These calculated values have been blurred a little, so none is exact.

If approximate DFT-r2SCAN is used for a pair made of H at an interstitial site and H at an interstitial site in rhombohedral LAO (R-3c), the resulting metastable double donor level (+1/+2) above E_v is about 3.81 eV.
Result for the In₀.₂₅Ga₀.₇₅N/GaN(0001) heterojunction, approximate DFT-r2SCAN level, valence band step from GaN to In₀.₂₅Ga₀.₇₅N: 0.19 eV.
The E_bind (> 0 is attractive) for n-type limit, E_F = E_c for Al on Si's site next to P on Si's site in Si2N2O (Cmc21) (remark: some electrons of P_Si(-3) may be the host's own), according to approximate DFT-HSE06, is about -1.36 eV.
Estimated valence band step from Si to Ge for the Ge-on-Si(111) heterointerface (approximate DFT-HSE06): about 0.90 eV.
Here the E_seg (from bulk Si) for Ga in place of Ge or Si at the interface of Ge on Si(110) (1.59×10¹⁴ per cm²) is given by approximate DFT-HSE06 as -0.5 eV.
For the transition level (−4/−3) above E_v of a pair made of Mg incorporated on the Hf sublattice and Si incorporated on the Hf sublattice in hafnia (HfO₂) (Pca2₁) (remark: some electrons of Mg_Hf–Si_Hf(-4) may be the host's own; Mg_Hf–Si_Hf(-4) may not be converged), approximate PBE0 yields 6.28 eV.
Approximate DFT-r2SCAN | crystalline HfC on amorphous ZrO2 with 7 O/nm² between them (remark: a learned potential made the glass) | unrelaxed work of separation | 3.1 J/m²
The approximate DFT-r2SCAN functional places the solute energy within Al₀.₂₅Ga₀.₇₅N referenced to that within GaN for S in place of N at the interface of Al0.25Ga0.75N on GaN(0001) (2.85×10¹⁴ per cm²) at about 0.1 eV.
The work per unit area to separate the interface into two free surfaces that approximate r2SCAN+rVV10 assigns to AlGaAs₂ (112) (P-4m2) [zincblende (110)]/SrTe (100) (Fm-3m) is 0.48 J/m².
Question: For Mo0.5W0.5S2 on MoTeSe, what is the conduction band step from MoTeSe to Mo₀.₅W₀.₅S₂ in approximate r2SCAN+rVV10 with HSE06 band edges? Answer: 0.30 eV.
In the case of a pair made of Bi on a lattice site and Sn on a lattice site in c-silicon, the E_bind (> 0 is attractive) for p-type limit, E_F = E_v from approximate DFT-HSE06 is 0.18 eV.
This section concerns a pair made of a Se monovacancy and a Zn monovacancy in zinc-blende ZnSe (F-43m), whose E_bind (> 0 is attractive) for neutral pair from neutral constituents in approximate DFT-HSE06 is about 3.8 eV.
In this work, the minimum computed energy of the pair at 4.77 Å relative to the pair at its shortest separation (total charge 0) for a pair made of F incorporated on the O sublattice and Lu incorporated on the Hf sublattice in monoclinic hafnia (P2₁/c) at the approximate DFT-r2SCAN level is about 0.2 eV.
Property: E_bind (> 0 is attractive) for N_Te⁻¹ + V_Te⁺² ⇌ (N_Te–V_Te)⁺¹; system: a pair made of N incorporated on the Te sublattice and a Te monovacancy in zinc telluride (ZnTe) (F-43m) (remark: N_Te–v_Te can rearrange into a lower defect; v_Te can rearrange into a lower defect); approximate DFT-HSE06 value: about 1.17 eV.
Approximate DFT-r2SCAN puts the E_seg (relative to bulk GaAs) for the Al₀.₂₅Ga₀.₇₅As/GaAs(001) heterojunction with an interfacial C_As defect (areal density 1.56 × 10¹⁴ cm⁻²) at -0.15 eV.
